# ML estimates

Ba₄Se₅Te₅Y₄ (#9) by ML-r²SCAN => estimated band gap 1.64 eV
NbH₁₄C₁₆O₈ (#1) by ML-r2SCAN+rVV10 => estimated band gap 1.37 eV
B₆CeIr₁₂Pd₁₆Zn₁₈ (#166) by ML-r²SCAN => estimated band gap 0.00 eV
IrNiPtSn (#154) by ML-BEEF-vdW => estimated band gap 0.00 eV